RhPdGe2 (P21/m) | ML-r2SCAN | DOS(EF): 0.221 per eV per atom
Re5Pt6Zn (Immm) | ML-r2SCAN | DOS(EF): 0.607 per eV per atom
Sc2Ba4InSn (R-3m) | ML-r2SCAN | DOS(EF): 0.662 per eV per atom
Ba12Zn2In4Co3 (P4/mmm) | ML-r2SCAN | DOS(EF): 0.563 per eV per atom
Al2CeCu (P4/mmm) | ML-r2SCAN | DOS(EF): 0.73 per eV per atom
Cr6Fe2Ni18Rh3 (Pmmm) | ML-r2SCAN | DOS(EF): 0.93 per eV per atom
Sm4FeCu6As7 (I41md) | ML-r2SCAN | DOS(EF): 0.207 per eV per atom
HfMnRuIr (F-43m) | ML-r2SCAN | DOS(EF): 0.75 per eV per atom
La3RhGa (Pnma) | ML-r2SCAN | DOS(EF): 0.78 per eV per atom
Zr7InFeSnRh4 (R-3m) | ML-r2SCAN | DOS(EF): 0.584 per eV per atom
BaRhBiSb (P4/nmm) | ML-r²SCAN+rVV10 | DOS(EF): 0.592 per eV per atom
La4Sc2Al3P2Au3 (R-3m) | ML-r2SCAN | DOS(EF): 0.575 per eV per atom
SrGaAl3 (I4mm) | ML-r2SCAN | DOS(EF): 0.240 per eV per atom
Zn3Ag2N2 (I4/mmm) | ML-r2SCAN | DOS(EF): 0.157 per eV per atom
HoTl (Pm-3m) | ML-r2SCAN | DOS(EF): 0.654 per eV per atom
URhSi3 (I4mm) | ML-r2SCAN | DOS(EF): 0.418 per eV per atom
Mg5Cu6Al (Immm) | ML-r2SCAN | DOS(EF): 0.248 per eV per atom
Ba2In2As (C2/m) | ML-r2SCAN | DOS(EF): 0.352 per eV per atom
LaPt2Al5 (Immm) | ML-r2SCAN | DOS(EF): 0.275 per eV per atom
MoMgAl4 (Pmma) | ML-r2SCAN | DOS(EF): 0.303 per eV per atom
Hf2Cr3Mn (C2/m) | ML-r2SCAN | DOS(EF): 0.661 per eV per atom
MoPd2Cu3 (Pmc21) | ML-r2SCAN | DOS(EF): 0.490 per eV per atom
TaV2Rh5 (I4/mmm) | ML-r2SCAN | DOS(EF): 0.76 per eV per atom
Al2Zn4Ag3Au (Cmcm) | ML-r2SCAN | DOS(EF): 0.232 per eV per atom
Si3Sn2S2 (R-3m) | ML-r2SCAN | DOS(EF): 0.138 per eV per atom
Y10Zr7Zn2In3Ir8 (P4/mmm) | ML-r2SCAN | DOS(EF): 0.611 per eV per atom
Mn2SnC (C2/m) | ML-r2SCAN | DOS(EF): 0.402 per eV per atom
Be6ZnCr2Ni8Ag2 (C2/m) | ML-r2SCAN | DOS(EF): 0.408 per eV per atom
La5Y3O (I4/mcm) | ML-r2SCAN | DOS(EF): 0.98 per eV per atom
Hf2MnNb2InAu2 (Cmmm) | ML-r2SCAN | DOS(EF): 0.612 per eV per atom
TaIrAuAl (P4mm) | ML-r2SCAN | DOS(EF): 0.465 per eV per atom
Ge3V (Pmmn) | ML-r2SCAN | DOS(EF): 0.339 per eV per atom